Machine-learning estimates, not calculations

zinc monoxide (ZnO), migration of the argon interstitial, neutral charge state
functional: estimated r2SCAN meta-GGA
migration barrier: 0.72 eV

carborundum (SiC) in P6_3mc, V_Si-mediated Ta_Si diffusion, 4H, neutral charge state
functional: ML-predicted r2SCAN meta-GGA
migration barrier: 4.93 eV

germanium (Ge), migration of the chromium interstitial, neutral charge state
functional: ML-estimated r2SCAN meta-GGA
migration barrier: 0.4 eV

red copper oxide (Cu2O) in Pn-3m, migration of the boron interstitial, cuprite, 3+ charge state
functional: ML-predicted r2SCAN meta-GGA
migration barrier: 0.89 eV

elemental tantalum (Ta) in Im-3m, V_Ta-mediated Cl_Ta diffusion, bcc
functional: estimated r2SCAN meta-GGA
migration barrier: 1.07 eV

zirconium(IV) oxide (ZrO2) in P4_2/nmc, migration of the gold interstitial, tetragonal, 3+ charge state
functional: estimated r2SCAN meta-GGA
migration barrier: 2.3 eV

titanium (Ti) in P6_3/mmc, V_Ti-mediated Mn_Ti diffusion, hcp
functional: ML-predicted r2SCAN meta-GGA
migration barrier: 0.72 eV

zinc monosulfide (ZnS) in F-43m, V_Zn-mediated W_Zn diffusion, zinc-blende, neutral charge state
functional: ML-predicted r2SCAN meta-GGA
migration barrier: 1.94 eV

aluminium arsenide (AlAs), V_As-mediated C_As diffusion, neutral charge state
functional: ML-estimated r2SCAN meta-GGA
migration barrier: 2.54 eV

aluminum(III) oxide (Al2O3) in R-3c, migration of the cadmium interstitial, corundum, 2+ charge state
functional: estimated HSE06 hybrid DFT
migration barrier: 2.1 eV

bixbyite O3Y2, diffusion of Y-site Mn via Y vacancies, 1+ charge state
functional: ML-predicted r2SCAN meta-GGA
migration barrier: 2.83 eV

yttrium aluminium garnet (Y3Al5O12) in Ia-3d, V_O-mediated S_O diffusion, garnet, neutral charge state
functional: ML-predicted r2SCAN meta-GGA
migration barrier: 3.61 eV

lanthanum sesquioxide (La2O3) in P-3m1, V_O-mediated Te_O diffusion, hexagonal, 2+ charge state
functional: estimated HSE06 hybrid DFT
migration barrier: 2.33 eV

tin(II) oxide (SnO) in P4/nmm, migration of the arsenic interstitial, tetragonal, 1+ charge state
functional: ML-estimated r2SCAN meta-GGA
migration barrier: 0.92 eV

trisilicon tetranitride (Si3N4) in P6_3/m, migration of the antimony interstitial, β-phase, 1- charge state
functional: estimated r2SCAN meta-GGA
migration barrier: 0.31 eV

zinc telluride (ZnTe), migration of the platinum interstitial, 2+ charge state
functional: ML-estimated r2SCAN meta-GGA
migration barrier: 0.84 eV

magnesium monoxide (MgO), V_O-mediated P_O diffusion, 1+ charge state
functional: estimated r2SCAN meta-GGA
migration barrier: 2.96 eV

boron nitride (BN) in P6_3/mmc, migration of the chromium interstitial, hexagonal, neutral charge state
functional: surrogate r2SCAN meta-GGA
migration barrier: 0.24 eV

tin(IV) oxide (SnO2) in P4_2/mnm, migration of the titanium interstitial, rutile, 1+ charge state
functional: estimated HSE06 hybrid DFT
migration barrier: 1.17 eV

MoS2 in P63/mmc, Ru migration by the interstitial mechanism, bulk 2H, charge +2
functional: ML-predicted r2SCAN meta-GGA
migration barrier: 1.34 eV

diindium trioxide (In2O3) in Ia-3, migration of the chromium interstitial, bixbyite, 4+ charge state
functional: ML-r2SCAN meta-GGA
migration barrier: 1.5 eV

zirconium(IV) silicate (ZrSiO4) in I4_1/amd, V_O-mediated Se_O diffusion, zircon-type, 2+ charge state
functional: ML-predicted r2SCAN meta-GGA
migration barrier: 2.6 eV

boron monoarsenide (BAs) in F-43m, V_B-mediated Ag_B diffusion, zinc-blende, 1+ charge state
functional: estimated r2SCAN meta-GGA
migration barrier: 3.33 eV

silicon(IV) oxide (SiO2) in P3_221, migration of the gold interstitial, α-quartz, 3+ charge state
functional: surrogate r2SCAN meta-GGA
migration barrier: 0.58 eV

cobalt disilicide (CoSi2) in Fm-3m, V_Co-mediated P_Co diffusion, fluorite-type
functional: estimated r2SCAN meta-GGA
migration barrier: 3.16 eV

zinc monoselenide (ZnSe), V_Se-mediated S_Se diffusion, 2+ charge state
functional: ML-HSE06 hybrid DFT
migration barrier: 1.51 eV

gallium monophosphide (GaP), migration of the hafnium interstitial, 4+ charge state
functional: surrogate r2SCAN meta-GGA
migration barrier: 2.37 eV

TaN in P-6m2, Au migration by the vacancy mechanism, WC-type, on N's site, paired with a vacancy of N
functional: surrogate r2SCAN meta-GGA
migration barrier: 4.79 eV

BeO in P63mc, Lu migration by the interstitial mechanism, wurtzite, charge +3
functional: ML-predicted HSE06 hybrid DFT
migration barrier: 2.26 eV

CdTe in F-43m, Hf migration by the interstitial mechanism, zinc-blende, charge 0
functional: estimated HSE06 hybrid DFT
migration barrier: 0.99 eV

GeO2 in P3121, C migration by the vacancy mechanism, α-quartz, on O's site, paired with a vacancy of O, charge -2
functional: surrogate HSE06 hybrid DFT
migration barrier: 3.56 eV

hafnium(IV) silicate (HfSiO4) in I4_1/amd, migration of the vanadium interstitial, zircon-type, 3+ charge state
functional: estimated r2SCAN meta-GGA
migration barrier: 0.79 eV